Surrogate-model predictions for materials that may not exist (not calculations):

[ML-r2SCAN+rVV10 with HSE06 band edges] P-3m1 La2O3(0001) on C2/c CaGa4O7(20-1), fit 2: valence band discontinuity ΔE_v (positive if higher in La₂O₃) = 0.46 eV
[ML-r2SCAN meta-GGA] Co₈CrHf₃ [R3m]: ΔE_f = -0.20 eV atom⁻¹
[ML-r2SCAN+rVV10] GeSb₂Se₇ (201) [P1̄]: surface energy per unit area = 0.23 J m⁻²
[ML-r2SCAN+rVV10 with HSE06 band edges] Au(001) on CaO(001) (rock salt structure): n-SBH = 3.43 eV
[ML-r2SCAN meta-GGA] RbSbP2S6 [P21]: bulk modulus B = 14.7 GPa
[ML-r2SCAN meta-GGA] Hf₄In₂Ca₂N₇ [P3̄m1]: ΔE_f = -1.53 eV atom⁻¹
[ML-r2SCAN+rVV10 with HSE06 band edges] Im-3m V(110) on P-1 CaGe2O5(100) (remark: this method failed a lab check): n-SBH = 0.61 eV
[ML-r2SCAN+U] TiNiY₂O₆ [P2₁/c]: bulk modulus B = 188 GPa
[ML-r2SCAN+rVV10] melt-quenched amorphous SbTeSe (atomic ratio Sb:Te:Se = 3:75:22) (remark: a learned potential made the glass): energy of formation from the elements = 0.10 eV atom⁻¹
[an ML model of a dielectric-dependent hybrid + SOC] Na₀.₅K₀.₅NbO₃/LaScO₃ heterostructure, (001) orientation, at the in-plane lattice constant of Ba₀.₅Ca₀.₅HfO₃ (remark: this method failed a lab check): valence band discontinuity ΔE_v (positive if higher in K₀.₅Na₀.₅NbO₃) = 0.35 eV
[ML-HSE06 hybrid DFT] In₂Mg₂Se₄S [P3̄m1]: clamped-ion dielectric permittivity ε(∞) = 5.93
[ML-r2SCAN+rVV10 with HSE06 band edges] Os(0001) deposited on ZrO₂(110) (polar orthorhombic hafnia type): n-SBH = 2.41 eV
[ML-HSE06 + SOC] In₀.₃₇₅Al₀.₆₂₅As₀.₆₈₇₅P₀.₃₁₂₅/Al₀.₃₁₂₅Ga₀.₆₈₇₅As₀.₈₁₂₅P₀.₁₈₇₅ heterostructure, (001) orientation, at the in-plane lattice constant of GaP (remark: this method failed a lab check): valence band discontinuity ΔE_v (positive if higher in In₀.₃₇₅Al₀.₆₂₅As₀.₆₈₇₅P₀.₃₁₂₅) = -0.09 eV
[ML-r2SCAN+rVV10 with HSE06 band edges] ML ZrSe₂ contacted by PdBi₂ (remark: this method failed a lab check): n-SBH = 0.22 eV
[ML-HSE06 hybrid DFT] CdZn₃Mg₁₂Se₁₆ [P1̄]: predicted E_gap = 3.00 eV
[ML-r2SCAN+rVV10] La12Sn5S28 [P1]: hole mass = 3.4 m_0
[ML-r2SCAN+rVV10] Mg(0001) deposited on pseudobrookite-structured Ta₃N₅(011) (remark: this method failed a lab check): ideal work of separation (W_sep) = 1.28 J m⁻²
[ML-r2SCAN meta-GGA] amorphous SiO2/HfO2 with an oxide layer of 75% Nb and 25% B (remark: a learned potential made the glass; this method failed a lab check; the HfO2 is largely crystalline): Vth change = -0.222 V
[ML-r2SCAN meta-GGA] elpasolite InLiK₂F₆: conduction-band effective mass = 0.67 m_0
[ML-r2SCAN meta-GGA] HfO₂/Ni₃Pt interface, with 7 interfacial O atoms per nm² (remark: a learned potential made the glass; this method failed a lab check): Φ_m,eff = 5.75 eV
[ML-r2SCAN+rVV10] C11H14ClNO2 [P-1]: ΔE_f = -0.22 eV atom⁻¹
[an ML model of the study of a defect (r2SCAN, against HSE06's band edges)] tin dioxide [Pbca], I in an interstitial position (remark: further charges may be stable): ΔH_f of the defect at E_F = E_VBM + E_g/2 in its most favorable growth limit = 6.13 eV
[ML-r2SCAN+rVV10 with HSE06 band edges] GdScO₃(110)/ScPdSb(100) heterojunction (remark: 4f levels left out): valence band discontinuity ΔE_v (positive if higher in GdScO₃) = -3.78 eV
[ML-HSE06 hybrid DFT] Cr₃Sr₅O₁₃ [P2₁]: predicted E_gap = 2.02 eV
[ML-r2SCAN+rVV10] ZrTh₃O₈ [Pm3̄m]: bulk modulus B = 216 GPa
[ML-r2SCAN meta-GGA] Ir₆BiSn₅GaZr₃ [Pm]: shear modulus of elasticity = 59 GPa
[ML-r2SCAN meta-GGA] Mg₄Se₃S (111) [P4̄3m]: surface energy per unit area = 0.79 J m⁻²
[ML-r2SCAN meta-GGA] WLa₁₅Ra₈O₃₂ (022̄1) [R3̄m]: ionization energy = 1.95 eV
[ML-r2SCAN+rVV10] C₄H₅NO₂Se₂ [P1̄]: conduction-band effective mass = 2.71 m_0
[ML-r2SCAN meta-GGA] Rh₁₂Ga₁₀Al₃ZrLa₇ [P1̄]: shear modulus of elasticity = 34.6 GPa
[ML-r2SCAN meta-GGA] LiLa2PS2 [P-3m1], neutral S vacancy, S-rich: defect formation enthalpy ΔH_f = 4.38 eV
[an ML model of a dielectric-dependent hybrid + SOC] β-Al0.5Ga1.5O3/β-Al1.5In0.5O3 on β-Al0.25Ga1.75O3(−201) (remark: this method failed a lab check): valence band discontinuity ΔE_v (positive if higher in β-Al₀.₅Ga₁.₅O₃) = 0.01 eV